{"formula": "tetragonal NiPd2Tc", "sg": "I4/mmm", "xc": "ML-DFT (r2SCAN)", "plasma energy [eV]": 4.5}